# Neural-network predictions for known or invented materials (not calculations)

Hf(0001) deposited on Y2SiO5(001) was studied in ML-r2SCAN+rVV10 (remark: this method failed a lab check), where its work of separation W_sep equals 1.7 J/m2.
Within ML-r2SCAN+rVV10, Ga(010) deposited on MgF2(101) (remark: this method failed a lab check) is found to have a work of separation W_sep of 0.4 J/m2.